Estimates for ideal, clean interfaces

Calculations on TaMoN(001) [P4/nmm] deposited on CdZnTe2(100) [P-4m2] [zincblende (110)] with ML-estimated r²SCAN+rVV10 (remark: this method failed a lab check: work of separation) yield a work of separation of 0.69 J/m².
With ML-estimated r²SCAN+rVV10, we obtain for Fm-3m TiC(100) on P63/mmc Mo2GaC(0001) a work of separation of 4.42 J/m².
With ML-estimated r²SCAN+rVV10, we obtain for rubidium hexachlorotellurate (110) [Fm-3m] deposited on potassium trisulfide (100) [Cmc21] a work of separation of 0.34 J/m².
With ML-estimated r²SCAN+rVV10, we obtain for Pm-3m VRh3(100) on Cmcm ZrSi2(010) a work of separation of 5.91 J/m².
With ML-estimated r²SCAN+rVV10, we obtain for Fm-3m Ag(100) on Pa-3 PdAs2(110) a work of separation of 1.59 J/m².
Calculations on Fm-3m Pt(111) on P4/mmm FePt(001) with ML-estimated r²SCAN+rVV10 yield a work of separation of 5.05 J/m².
Calculations on dimolybdenum nitride (001) [I41/amd] deposited on iridium trifluoride (10-11) [R-3c] with ML-estimated r²SCAN+rVV10 (remark: this method failed a lab check: work of separation) yield a work of separation of 3.09 J/m².
Calculations on Fd-3m LaPt2(100) on Fm-3m CaO(100) with ML-estimated r²SCAN+rVV10 (remark: this method failed a lab check: work of separation) yield a work of separation of 1.02 J/m².
Calculations on lanthanum fluoride selenide (10-10) [P63/mmc] deposited on ruthenium diphosphide (101) [Pnnm] with ML-estimated r²SCAN+rVV10 yield a work of separation of 0.58 J/m².
With ML-estimated r²SCAN+rVV10, we obtain for Pbam Y4C5(100) on Pm-3m VIr3(100) a work of separation of 2.88 J/m².
Calculations on rhenium(0001)/dititanium nitride (101) with ML-estimated r²SCAN+rVV10 (remark: this method has passed no lab check, and failed one on pairs that react) yield a work of separation of 3.87 J/m².
With ML-estimated r²SCAN+rVV10, we obtain for iron platinum (001) [P4/mmm] deposited on terbium arsenide (100) [Fm-3m] a work of separation of 2.76 J/m².
Calculations on Fd-3m YIr2(110) on P21/c Pd7Se2(001) with ML-estimated r²SCAN+rVV10 yield a work of separation of 3.37 J/m².
With ML-estimated r²SCAN+rVV10, we obtain for nickel diantimonide (101) [Pnnm] deposited on NdCd(111) [Pm-3m] a work of separation of 2.21 J/m².
Calculations on lanthanum(100) [Fm-3m] deposited on lithium fluoride (100) [Fm-3m] with ML-estimated r²SCAN+rVV10 (remark: this method failed a lab check: work of separation) yield a work of separation of 0.3 J/m².
Calculations on Co2MnGa(100) [Fm-3m] deposited on SrMg(100) [Pm-3m] with ML-estimated r²SCAN+rVV10 yield a work of separation of 3.02 J/m².